Neural-network predictions for real and hypothetical materials (not simulated directly).

ML-G0W0 with spin-orbit coupling run on AgInHfO4 in P4122 finished: predicted band gap = 3.01 eV
ML-HSE06 run on LiSr2IO6 in C2/m finished: predicted band gap = 4.63 eV
ML-HSE06 run on SrSi(AsO4)2 in P2/c finished: predicted band gap = 5.41 eV
ML-HSE06 run on Ir2O(CO3) in P212121 finished: predicted band gap = 1.89 eV
ML-HSE06 run on NaMnTiAc4 in P2/m finished: predicted band gap = 0.00 eV
ML-HSE06 run on Ga4O5 in I4/m finished: predicted band gap = 2.28 eV
ML-HSE06 run on K2LiIrH6 in Fm-3m finished: predicted band gap = 4.56 eV
ML-HSE06 run on Sr2AuBiP in Cmc21 finished: predicted band gap = 0.00 eV
ML-HSE06 run on Li4AlIn3Bi16O48 in P21/m finished: predicted band gap = 1.30 eV
ML-HSE06 run on LiBr in P4/nmm finished: predicted band gap = 5.99 eV
ML-GW (G0W0 from r2SCAN) run on La10BeW3N4O16 in P1 finished: predicted band gap = 1.34 eV
ML-HSE06 run on C8H20AgBiI5N in P-1 finished: predicted band gap = 3.38 eV
ML-HSE06 run on Mg5Te3O14 in P-1 finished: predicted band gap = 4.06 eV
ML-HSE06 run on zinc metatitanate (ZnTiO3) in P1 finished: predicted band gap = 4.47 eV
ML-HSEsol run on scheelite thorium orthogermanate finished: predicted band gap = 6.15 eV
ML-HSE06 run on GeTaS2 in P63/mmc finished: predicted band gap = 0.00 eV
ML-HSE06 run on MgLi5S8 in I-4m2 finished: predicted band gap = 1.11 eV
ML-HSE06 run on CsBaHfNbO6 in Cmcm finished: predicted band gap = 3.44 eV
ML-HSE06 run on CrFO4·5H2O in P-1 finished: predicted band gap = 3.51 eV
ML-HSE06 run on Li7AsO2 in Fd-3m finished: predicted band gap = 2.69 eV
an ML model of an optimally tuned hybrid with spin-orbit coupling run on CsAgAl2F8 in Amm2 finished: predicted band gap = 8.36 eV
ML-HSE06 run on Sr3Fe2ScO8 in C2/m finished: predicted band gap = 0.05 eV
ML-DD-r2SCANH with spin-orbit coupling run on Sr2Ca2Dy2NiAl2O11 in P21/c (remark: 4f levels left out) finished: predicted band gap = 5.61 eV
ML-HSE06 run on C36H42O2 in P-1 finished: predicted band gap = 3.21 eV
ML-HSE06 run on K3NaZnSbAs in P-1 finished: predicted band gap = 1.34 eV
ML-HSE06 run on Hf2SiN4 in Fd-3m finished: predicted band gap = 0.53 eV
ML-GW (G0W0 from HSE06) run on Ba4SiAs4 in P-43n finished: predicted band gap = 1.85 eV
ML-HSE06+D3 run on AsSe2 in C2/m finished: predicted band gap = 1.05 eV
ML-HSE06 run on TeSeO4 in Cc finished: predicted band gap = 4.32 eV
ML-HSE06 run on AgZnBSe3 in Cc finished: predicted band gap = 2.36 eV
ML-HSE06 run on La2UN4 in Pbam finished: predicted band gap = 2.24 eV
ML-GW (G0W0 from r2SCAN) run on ZnSnS2 in Pm finished: predicted band gap = 2.03 eV